CaLaAgTe3(130) surface (Cmcm) | ML-r2SCAN+rVV10 | predicted gap at face: 1.16 eV
MgGa4O7(100) surface (Cmcm) | ML-r2SCAN+U | predicted gap at face: 2.52 eV
ZnInAlO4 (Cmcm), (010) surface | ML-DFT-r2SCAN | predicted gap at face: 1.54 eV
SrAg2SnSe4(001) surface (I222) | ML-r2SCAN+rVV10 | predicted gap at face: 0.21 eV
Ca2GaMoO6(001) surface (P21/c) | ML-r2SCAN+U | predicted gap at face: 1.10 eV
Cu2HfTe3(20-1) surface (C2/m) | ML-DFT-r2SCAN | predicted gap at face: 0.24 eV
CaSnSi4O10(112) surface (P4/ncc) | ML-r2SCAN+U | predicted gap at face: 2.34 eV
La4Cu6ZnS10(001) surface (P-1) | ML-DFT-r2SCAN | predicted gap at face: 1.61 eV
NiV2O6(100) surface (Pbcn) | ML-r2SCAN+U | predicted gap at face: 1.74 eV
Sn5P4S18(112) surface (P42/ncm) | ML-r2SCAN+rVV10 | predicted gap at face: 1.35 eV
LaNdMn2Sb2O12 (C2/m), (310) surface | ML-r2SCAN+U (remark: 4f levels left out) | predicted gap at face: 1.18 eV
Pb(HF2)2(111) surface (Fddd) | ML-r2SCAN+rVV10 | predicted gap at face: 5.67 eV
WN2 (P-6m2), (20-21) surface | ML-DFT-r2SCAN | predicted gap at face: 0.12 eV
BaLiCa3Al2N5(10-2) surface (P21/m) | ML-DFT-r2SCAN | predicted gap at face: 1.28 eV
Al5C3N(21-30) surface (P63mc) | ML-DFT-r2SCAN | predicted gap at face: 1.06 eV
GdMnAsO(113) surface (P4/nmm) | ML-DFT-r2SCAN | predicted gap at face: 0.60 eV
MgHg4S5(100) surface (I-4m2) | ML-r2SCAN+rVV10 | predicted gap at face: 0.35 eV
Ba2MgGe3B4Au2Se18(001) surface (P1) | ML-r2SCAN+rVV10 | predicted gap at face: 0.81 eV
Ba2Y3Si2O9(BO3) (P21/m), (10-1) surface plane | ML-DFT-r2SCAN | predicted gap at face: 4.20 eV
CsTlO2 (R-3m), (01-18) surface | ML-DFT-r2SCAN | predicted gap at face: 1.13 eV
Na3Np2NbN6 (P-1), (001) surface | ML-DFT-r2SCAN | predicted gap at face: 0.35 eV
Zn5NiO6 (C2/m), (131) surface | ML-r2SCAN+U | predicted gap at face: 1.57 eV
Nb2O5(210) surface (P41212) | ML-DFT-r2SCAN | predicted gap at face: 2.40 eV
SrSiS3(100) surface (C2/m) | ML-r2SCAN+rVV10 | predicted gap at face: 2.88 eV